{"compound": "CuFeO4Y", "space_group": "P2/m, monoclinic", "method": "ML-r2SCAN+U", "electron density of states mass [m_e]": 7.4}